ML estimates for known or invented materials (not first-principles results)

Formula  Theory  Remark  Elastic modulus [GPa]
non-crystalline silicon zirconium barium oxide (Si0.55Zr0.38Ba0.07O1.93)  ML-r²SCAN+rVV10  a learned potential made the glass  77
non-crystalline Ge-Te-Se (29 at.% Te and 19 at.% Se, balance Ge)  ML-r²SCAN+rVV10  a learned potential made the glass  32
non-crystalline LaSe4  ML-r²SCAN+rVV10  a learned potential made the glass  25
non-crystalline SiC0.033N0.054 (2.412 g/cc)  ML-r²SCAN+rVV10  a learned potential made the glass  126
non-crystalline Te-Ge-Sn (31 at.% Ge and 5 at.% Sn, balance Te)  ML-r²SCAN+rVV10  a learned potential made the glass  24
non-crystalline GeLaBON (18.6 at.% Ge, 15.7 at.% La, 7 at.% B, 32.8 at.% O and 25.8 at.% N)  ML-r²SCAN+rVV10  a learned potential made the glass  80
amorphous Zn60Ga37In3 oxide  ML-r²SCAN+rVV10  a learned potential made the glass  95
non-crystalline titanium lanthanum silicon oxide (Ti0.58La0.27Si0.15O1.865)  ML-r²SCAN+rVV10  a learned potential made the glass  99
non-crystalline titanium phosphorus oxide (Ti0.9P0.1O2.05)  ML-r²SCAN+rVV10  a learned potential made the glass  109
amorphous Ni49Au32Si19  ML-DFT-r2SCAN  a learned potential made the glass; the modulus is about 15% above a fully relaxed glass's  87
amorphous Si74Ga26 oxide  ML-r²SCAN+rVV10  a learned potential made the glass  63
non-crystalline indium zinc hafnium oxide (In0.55Zn0.32Hf0.13O1.405)  ML-r²SCAN+rVV10  a learned potential made the glass  108
amorphous La94Al6 oxynitride with 25% N  ML-r²SCAN+rVV10  a learned potential made the glass  72
a-Zr-Nb-Ti (29 at.% Nb and 10 at.% Ti, balance Zr)  ML-DFT-r2SCAN  a learned potential made the glass; the modulus is about 15% above a fully relaxed glass's  69
amorphous Zr73Co27 oxide  ML-r²SCAN+rVV10  a learned potential made the glass  132
amorphous Ca33Si27Ni24Ta16 oxide  ML-r²SCAN+rVV10  a learned potential made the glass  80
non-crystalline AlSrON (42.4 at.% Al, 1.3 at.% Sr, 38.8 at.% O and 17.4 at.% N)  ML-r²SCAN+rVV10  a learned potential made the glass  178
amorphous Si41Al38Hf21 oxide  ML-r²SCAN+rVV10  a learned potential made the glass  101
a-Fe-P-Ti-B (13 at.% P, 12 at.% Ti and 7 at.% B, balance Fe)  ML-DFT-r2SCAN  a learned potential made the glass; the modulus is about 15% above a fully relaxed glass's  146
non-crystalline silicon boron phosphorus oxide (Si0.54B0.26P0.2O1.97)  ML-r²SCAN+rVV10  a learned potential made the glass  51
amorphous Sn61S26In13 oxide  ML-r²SCAN+rVV10  a learned potential made the glass  88
non-crystalline Sb-Se-Te (28 at.% Se and 25 at.% Te, balance Sb)  ML-r²SCAN+rVV10  a learned potential made the glass  21
non-crystalline Si-Ta-H-O (21 at.% Ta, 18 at.% H and 6 at.% O, balance Si, 2.374 g/cc)  ML-r²SCAN+rVV10  a learned potential made the glass  129
a-W-Al-Ni (25 at.% Al and 5 at.% Ni, balance W)  ML-DFT-r2SCAN  a learned potential made the glass; the modulus is about 15% above a fully relaxed glass's  205